Estimates from a network trained on simulations for materials that may not exist:

When Ca on Sc's site in CaLiScO3 (space group P21/m) (in the growth that favours it most) is calculated with ML-r2SCAN with HSE06 band edges (remark: further charges may be stable), the defect formation energy of the -1 charge state for EF at the valence band edge is 2.60 eV.

We ran ML-r²SCAN on monoclinic trizinc diarsenate (space group C2/c, No. 15) and found that its electron polaron binding energy Ep is 110 meV.

We ran ML-r2SCAN and HSE06 on triclinic NaNbGe3W3O15 (space group P-1, No. 2) and found that its double refraction is 0.239.

When cubic AgCo5S8 (silver cobalt sulfide) (space group F-43m, No. 216) is calculated with ML-r²SCAN, the lowest plasmon energy ħω_pl is 21.4 eV.

We ran ML-r²SCAN on trigonal intermetallic Ba6Sr9Zn6Cu4 (space group P-3m1, No. 164) and found that its total DOS at the Fermi energy calculated with SOC is 0.73 per eV per atom.

We ran ML-r2SCAN+rVV10 on monoclinic Mn4GeSeI2 (space group P2/m, No. 10) and found that its splitting of the top two valence bands is 0.195 eV.

We ran ML-HSE06 on monoclinic Al8In3GaP12 (aluminum indium gallium phosphide) (space group Cm, No. 8) and found that its reflectance in the transparent region below the gap is 0.221.

We ran ML-r²SCAN on ZnGeAsP (space group Cc) (at 300 K) and found that its lattice thermal conductivity is 22.8 W/m·K.

When orthorhombic Pt3RuO8 (platinum ruthenium oxide) (space group Immm, No. 71) is calculated with ML-r²SCAN, the slope of ln(magnetic moment) vs. ln(volume) is 0.65.

We ran ML-r²SCAN on CuRe7Ni6IrOs (space group Pm) and found that its imaginary part of the interband dielectric function at 5 eV is 11.8.

We ran ML-r²SCAN on hexagonal HoGdSi6Te (space group P6_3mc, No. 186) and found that its worst-axis ρ0λ is 114 ×10⁻¹⁶ Ω m².

When cubic ZnMnCr4Te8 (zinc manganese chromium telluride) (space group F-43m, No. 216) is calculated with ML-r²SCAN, the vibrational zero-point energy is 26.7 meV per atom.